## InPSb (12.5% Sb)/AlGaAs (81.25% Al) heterojunction on a (110) CdSe substrate
ML-HSE06 + SOC results
remark: this method failed a lab check
E$_{c}$(Al$_{0.8125}$Ga$_{0.1875}$As) - E$_{c}$(InP$_{0.875}$Sb$_{0.125}$): 0.48 eV

## AuSiAs (C2)
ML-r²SCAN results
remark: without LO-TO splitting
highest optical phonon frequency at Γ: 425 cm^-1